| crystal | space group | method | minimum lattice thermal conductivity [W/m-K] |
|---|---|---|---|
| BaGa₂RuO₆ | #38 | ML-r2SCAN | 1.03 |
| Ag₃(VO₄)₂ | #14 | ML-r2SCAN | 0.792 |